an ML model of the study of adsorption in HSE06+D4 (starting from r²SCAN's structures) gives a (111)-oriented tau-Ni21B6Sn2 surface an adsorption energy of S by HSE06+D4 of -2.17 eV.
ML-RPBE gives a (100)-oriented PrThCo4 surface (Pmmm, No. 47) an adsorption energy of H by RPBE of -0.59 eV.
ML-RPBE gives the (131) surface of Sc2AlIn3 (Cmmm) an adsorption energy of S by RPBE of -2.24 eV.
an ML model of the study of adsorption in HSE06+D4 (starting from r²SCAN's structures) predicts that a (100)-oriented SnBi2Se surface (P21/m, No. 11) has an adsorption energy of CO by HSE06+D4 of -0.13 eV.
an ML model of the study of adsorption in HSE06 (starting from r²SCAN+rVV10's structures) gives a (10-17)-oriented PbSnBi2 surface (R-3m, No. 166) an adsorption energy of O by HSE06 of 1.09 eV.
ML-RPBE predicts that a (10-14)-oriented Th2CO surface (R-3m, No. 166) has an adsorption energy of OOH by RPBE of 1.73 eV.
ML-r2SCAN meta-GGA predicts that the (001) surface of Al2Cr11B2Pd8 (Pmmm) has an adsorption energy of H by r2SCAN of -0.35 eV.
ML-RPBE gives a (110)-oriented Pd6PtBi2 surface (C2/m, No. 12) an adsorption energy of CH3 by RPBE of 1.06 eV.
ML-RPBE gives the (001) surface of Li6FeO4 (P42/nmc) an adsorption energy of O by RPBE of 0.87 eV.
an ML model of the study of adsorption in HSE06 (starting from r²SCAN's structures) predicts that a (010)-oriented MgPd2Ag3 surface (Cmcm, No. 63) has an adsorption energy of C by HSE06 of 4.17 eV.
an ML model of the study of adsorption in HSE06 (starting from r²SCAN+rVV10's structures) gives a (001)-oriented Cu3Au8Ga2 surface (P2/m, No. 10) an adsorption energy of H by HSE06 of 0.19 eV.
an ML model of the study of adsorption in HSE06 (starting from r²SCAN's structures) predicts that a (100)-oriented ThNi5Si3 surface (Pnma, No. 62) has an adsorption energy of CO by HSE06 of -1.85 eV.
ML-RPBE predicts that a (10-10)-oriented Ta5Ti10C9N6 surface (P321, No. 150) has an adsorption energy of N by RPBE of -0.85 eV.
ML-BEEF-vdW, on RPBE's structures gives a (100)-oriented Fe2Ge3O8 surface (C2/m, No. 12) an adsorption energy of CO by BEEF-vdW of -0.74 eV.
ML-RPBE predicts that the (100) surface of TiAs2 (Pnnm) has an adsorption energy of O by RPBE of -0.97 eV.
ML-RPBE gives a (01-12)-oriented NaYbS2 surface (R-3m, No. 166) an adsorption energy of H by RPBE of -0.03 eV.
ML-RPBE gives a (010)-oriented Th6BeFe2Au6O25 surface (Cc, No. 9) an adsorption energy of N by RPBE of 1.96 eV.
ML-r2SCAN meta-GGA predicts that the (100) surface of CrNaO3(OH) (P42/m) has an adsorption energy of NH3 by r2SCAN of -0.85 eV.
ML-BEEF-vdW, on RPBE's structures predicts that a (0001)-oriented Er2Pd3Al surface (R-3m, No. 166) has an adsorption energy of CO by BEEF-vdW of -1.32 eV.
an ML model of the study of adsorption in HSE06 (starting from r²SCAN+rVV10's structures) predicts that a (112)-oriented BeZnS2 surface (P-4m2, No. 115) has an adsorption energy of O by HSE06 of 1.69 eV.
ML-r2SCAN meta-GGA predicts that a (001)-oriented VZnC surface (P4/nmm, No. 129) has an adsorption energy of S by r2SCAN of -1.34 eV.
ML-RPBE predicts that a (001)-oriented SrCa2Rh4P4 surface (Pmmm, No. 47) has an adsorption energy of CH3 by RPBE of 0.55 eV.
ML-RPBE predicts that a (001)-oriented Ir4GaSn3 surface (P4/mmm, No. 123) has an adsorption energy of CO by RPBE of -0.49 eV.
an ML model of the study of adsorption in HSE06+D4 (starting from r²SCAN's structures) gives a (11-1)-oriented La2Ir2Sb surface (C2/c, No. 15) an adsorption energy of H by HSE06+D4 of -0.91 eV.
ML-RPBE gives a (110)-oriented Cu2FeSnTe4 surface (I-4, No. 82) an adsorption energy of O by RPBE of 1.11 eV.
an ML model of the study of adsorption in HSE06+D4 (starting from r²SCAN's structures) predicts that a (11-20)-oriented ScZrOsCo3 surface (R3m, No. 160) has an adsorption energy of S by HSE06+D4 of -3.38 eV.
ML-RPBE predicts that a (0001)-oriented Hf2Pt3Sb surface (R-3m, No. 166) has an adsorption energy of H by RPBE of -0.13 eV.
ML-RPBE gives a (100)-oriented La5YGe4 surface (I-4, No. 82) an adsorption energy of O by RPBE of -3.19 eV.
an ML model of the study of adsorption in HSE06+D4 (starting from r²SCAN+rVV10's structures) predicts that the (111) surface of HfIr3 (Pm-3m) has an adsorption energy of O by HSE06+D4 of -0.55 eV.
ML-RPBE predicts that a (100)-oriented Mg2Ti3O8 surface (C2/m, No. 12) has an adsorption energy of O by RPBE of 3.35 eV.
ML-r2SCAN meta-GGA predicts that the (0001) surface of Ti2IrB2 (P-3m1) has an adsorption energy of H2O by r2SCAN of -0.65 eV.
ML-r2SCAN meta-GGA predicts that a (0001)-oriented MgHfGe2 surface (P-3m1, No. 164) has an adsorption energy of NH3 by r2SCAN of -0.95 eV.